According to ML-r²SCAN with HSE06 band edges, the V(Se) defect in Ag₄CdSi₂Se₇ [Cc] (in the growth that favours it most) (remark: further charges may be stable) has a formation energy with Fermi level in mid gap of 1.41 eV. At the ML-r²SCAN with HSE06 band edges level, the V(Ti) defect in PtTi₂O₆ [C2/c] (in the growth that favours it most) (remark: further charges may be stable) shows a formation energy with Fermi level in mid gap of 3.91 eV. At the ML-r²SCAN with HSE06 band edges level, the Hᵢ defect in C₇H₃Cl₂NO₄ [P1̄] (in the growth that favours it most) (remark: further charges may be stable) shows a formation energy with Fermi level in mid gap of 1.14 eV. At the ML-r²SCAN with HSE06 band edges level, the Cr(Mg) defect in La₂MgGeO₆ [R3̄] (in the growth that favours it most) (remark: further charges may be stable) shows a formation energy with Fermi level in mid gap of -0.13 eV. According to an ML model of the study of a defect (r²SCAN, against HSE06's band edges), the V(Hf) defect in Pb₄Zr₃HfO₁₂ [I4mm] (remark: further charges may be stable) has a defect's formation energy in mid-gap, under the growth that favours it of 1.19 eV. According to ML-r²SCAN+rVV10 with HSE06 band edges, the Fe(Mg) defect in ordered Mg₀.₅Zn₀.₅Se [R3m] (in the growth that favours it most) (remark: further charges may be stable) has a formation energy with Fermi level in mid gap of 0.23 eV. According to ML-r²SCAN with HSE06 band edges, Se on Te's site in Ca5Te3Se2 [I-4m2] (in the growth that favours it most) (remark: further charges may be stable) has a formation energy with Fermi level in mid gap of 0.03 eV. At the ML-r²SCAN with HSE06 band edges level, the N(O) defect in BaLaEr₂B₃O₁₀ [Cm] (in the growth that favours it most) (remark: further charges may be stable) shows a formation energy with Fermi level in mid gap of 1.48 eV. At the ML-r²SCAN+rVV10 with HSE06 band edges level, Se on Ag's site in NaAg3Zn2Si2Se8 [P-4] (in the growth that favours it most) (remark: further charges may be stable) shows a formation energy with Fermi level in mid gap of 1.33 eV. According to ML-r²SCAN+rVV10 with HSE06 band edges, the Oᵢ defect in As₂OS₂ [P2₁/c] (in the growth that favours it most) (remark: further charges may be stable) has a formation energy with Fermi level in mid gap of 0.92 eV. According to ML-r²SCAN+rVV10 with HSE06 band edges, the V(As) defect in AsIn₃S₄ [Cc] (in the growth that favours it most) (remark: further charges may be stable) has a formation energy with Fermi level in mid gap of 0.73 eV. At the ML model of the study of a defect (r²SCAN, against HSE06's band edges) level, the Nb(Zr) defect in Zr₂ON₂ [C2/m] (remark: further charges may be stable) shows a defect's formation energy in mid-gap, under the growth that favours it of 0.05 eV.